Wherever a method is named below, the value is a machine-learned estimate of what it would give, not a calculation or measurement. Some random noise has been added.

Modelling Be substituting for Si at the junction of Pd and Si (100) (remark: an idealized interface) with ML-estimated DFT-r2SCAN, one finds that the interfacial segregation energy is about -2.00 eV.
At the ML-estimated DFT-r2SCAN level, the interfacial segregation energy (energy at the preferred interface site, taking the semiconductor interior as zero) for the Nb_i defect sitting between the Eu (bcc) film and the Si (100) surface (remark: an idealized interface) is -4.16 eV.
Q: What is the ML-estimated DFT-r2SCAN bulk-to-interface segregation energy for one Al atom in place of a host Si atom at the junction of a-Y0.8Sr0.2O1.4 and Si (100) (remark: an idealized interface; a learned potential made the glass)? A: -1.06 eV.
In ML-estimated DFT-r2SCAN, the bulk-to-interface segregation energy associated with N occupying one Si site located at the Si (110)/ScGe boundary (remark: an idealized interface) is -3.67 eV.
In the ML-estimated DFT-r2SCAN description of C on the Si sublattice at the junction of Mg and Si (100) (remark: an idealized interface), the dopant segregation energy is about -0.6 eV.
The ML-estimated DFT-r2SCAN prediction for the interface segregation energy (lowest-energy interface site minus semiconductor bulk site) of one Ru atom in an interstitial position at the buried interface of Li-covered Si (111) (remark: an idealized interface) is -0.9 eV.
Applied to the BaGe/Si (111) interface with interstitial O (remark: an idealized interface), ML-estimated DFT-r2SCAN gives the segregation energy per atom (most stable interface position minus a position inside the semiconductor) as -2.1 eV.
The ML-estimated DFT-r2SCAN value of the energy of segregation (dopant at the optimal interface site minus dopant in the semiconductor) for the Zr3Ga2/Si (100) interface with Se at a site normally held by Si (remark: an idealized interface) is about -2.28 eV.
Note that the ML-estimated DFT-r2SCAN bulk-to-interface transfer energy (dopant energy at the best interface site minus that in the semiconductor) for Al at an interstitial site at the junction of ScGa (relaxed from COD 2310243) and SiGe (100) (remark: an idealized interface) is -0.9 eV.
Estimated segregation energy per dopant atom for the Cr/Si (100) heterointerface hosting H at an interstitial site (remark: an idealized interface) (ML-estimated DFT-r2SCAN): -1.4 eV.
[ML-estimated DFT-r2SCAN] The segregation energy (final minus initial energy as the dopant leaves the semiconductor interior for the best interface site) for N at a site normally held by Si in the interfacial region of Hf/Si (110) (remark: an idealized interface) is -2.73 eV.
Note that the ML-estimated DFT-r2SCAN bulk-to-interface transfer energy (dopant energy at the best interface site minus that in the semiconductor) for substitutional C on the Ge site at the interface of Ge (100) with an overlayer of Ta (remark: an idealized interface) is -1.5 eV.
The ML-estimated DFT-r2SCAN bulk-to-interface segregation energy for one Zr atom in an interstitial position at the interface between Pd2Ge and Si (111) (remark: an idealized interface) is about -2.13 eV.
If ML-estimated DFT-r2SCAN is used for the Ga-on-Si substitution at the Si (100) face beneath a layer of a-Sc0.9Al0.1O1.5 (remark: an idealized interface; a learned potential made the glass), the resulting segregation energy (energy change on moving the dopant from inside the semiconductor to its most stable interface site) is 0.2 eV.
